Estimates, from a fitted model

Table. ML-estimated enthalpy of formation ΔH_f [eV/atom].
Th3Ca2As4O2, -2.20
Nb2UO6, -3.14
Hf3UK4O11, -3.22
UNiO4, -2.61
NpSi3, -0.40
GdTh2, -0.06
ThTe2, -1.40
SmPaBr8, -1.78